Estimates for ideal, clean interfaces

Crystal  Theory  Remark  Work of separation [J/m²]
LaH2(111) (Fm-3m) on a Ti6O(10-10) (P-31c) substrate  estimated r²SCAN+rVV10  -  2.2
CuAu(101) (P4/mmm) on a Mg3NF3(100) (Pm-3m) substrate  estimated r²SCAN+rVV10  this method failed a lab check: work of separation  1.09
Li(110) in contact with WO2(111)  estimated r²SCAN+rVV10  this method has passed no lab check, and failed one on pairs that react  1.9
Pm-3m YPt3(100) on Amm2 BaTiO3(010)  estimated r²SCAN+rVV10  this method failed a lab check: work of separation  1.49
ZrRh3(100) (Pm-3m) on a TaS2(0001) (P63/mmc) substrate  estimated r²SCAN+rVV10  -  2.66
TiTe2(0001) (P-3m1) on a V2B3(111) (Cmcm) substrate  estimated r²SCAN+rVV10  -  0.84
Zn(0001) in contact with BeAl2O4(101)  estimated r²SCAN+rVV10  this method failed a lab check: a work of adhesion's change between two substrates  0.68
GdSb(100) (Fm-3m) on a LiPd(10-10) (P-6m2) substrate  estimated r²SCAN+rVV10  -  2.3
Bi(01-12) (R-3m) on a MnS(100) (Fm-3m) substrate  estimated r²SCAN+rVV10  this method failed a lab check: work of separation  0.45
InGaO3(11-20) (P63/mmc) on a Cu3TaTe4(100) (P-43m) substrate  estimated r²SCAN+rVV10  -  0.81
MnPS3(001) (C2/m) on a FeAs2(010) (Pnnm) substrate  estimated r²SCAN+rVV10  -  0.32
SrAg5(0001) (P6/mmm) on a HoAs(100) (Fm-3m) substrate  estimated r²SCAN+rVV10  -  1.41
NdS(100) (Fm-3m) on a Sn(101) (I41/amd) substrate  estimated r²SCAN+rVV10  -  1.08
Mo2C(101) (Pbcn) on a HfH2(101) (I4/mmm) substrate  estimated r²SCAN+rVV10  -  3.22
Pnnm Pd2B(101) on F-43m ZnS(100)  estimated r²SCAN+rVV10  this method failed a lab check: work of separation  1.46
HfRu(111) (Pm-3m) on a TiCoSb(110) (F-43m) substrate  estimated r²SCAN+rVV10  this method failed a lab check: work of separation  3.55
LuIr2(100) (Fd-3m) on a CaSnO3(100) (Pnma) substrate  estimated r²SCAN+rVV10  this method failed a lab check: work of separation  2.53
ZrNi3(10-11) (P63/mmc) on a VIr3(100) (Pm-3m) substrate  estimated r²SCAN+rVV10  -  5.88
Pm-3m BaNbO3(110) on Pm-3m Ni3Ge(110)  estimated r²SCAN+rVV10  -  1.9
ZrNi3(10-10) (P63/mmc) on an AgGaSe2(101) (I-42d) substrate  estimated r²SCAN+rVV10  this method failed a lab check: work of separation  2.29
In(101) (I4/mmm) on an YOF(0001) (R-3m) substrate  estimated r²SCAN+rVV10  this method failed a lab check: work of separation  0.31
Ti2N(110) (P42/mnm) on a Bi2Ir2O7(111) (Fd-3m) substrate  estimated r²SCAN+rVV10  -  4.68
Fm-3m K2Se(110) on C2/c Y2MoO6(010)  estimated r²SCAN+rVV10  -  0.72
YSi2(10-10) (P6/mmm) on a PbF2(110) (Fm-3m) substrate  estimated r²SCAN+rVV10  this method failed a lab check: work of separation  0.31
Re(0001) in contact with Ti-terminated TiB2(0001)  estimated r²SCAN+rVV10  this method has passed no lab check, and failed one on pairs that react  5.61
SrHg(100) (Pm-3m) on a MgB9N(0001) (R-3m) substrate  estimated r²SCAN+rVV10  this method failed a lab check: work of separation  1.42
ErMg(100) (Pm-3m) on a RbAlF4(100) (P4/mbm) substrate  estimated r²SCAN+rVV10  this method failed a lab check: work of separation  1.01
SrPd2(110) (Fd-3m) on a ZnGeAs2(110) (I-42d) substrate  estimated r²SCAN+rVV10  this method failed a lab check: work of separation  1.82
Tl(0001) on TiAl-ended Ti3AlC(111) (antiperovskite structure)  estimated r²SCAN+rVV10  this method has passed no lab check, and failed one on pairs that react  1.98
Rh(001) in contact with Ti-terminated Ti3AlC2(0001)  estimated r²SCAN+rVV10  this method has passed no lab check, and failed one on pairs that react  6.29
Nb(100) (Im-3m) on a RbI(100) (Fm-3m) substrate  estimated r²SCAN+rVV10  this method failed a lab check: work of separation  0.54
ScPt(111) (Pm-3m) on a Ge2As2Te5(0001) (P-3m1) substrate  estimated r²SCAN+rVV10  this method failed a lab check: work of separation  1.89